A (11-1)-oriented surface of Cs2VSe3 (space group C2/m) was studied in ML-r2SCAN+rVV10, where its ionization potential (IP) equals 3.55 eV.